Values estimated by a neural network for possibly hypothetical materials:

formula	space group	case	method	remark	result
BL BrTe₂	-	-	ML-r²SCAN+rVV10	this method failed a lab check	work of separation 0.31 J/m²
orthorhombic BeNa₂Se₂	#72	beryllium-on-selenium antisite	ML-r²SCAN with HSE06 band edges	further charges may be stable	transition level above valence band (+1/0) 2.0 eV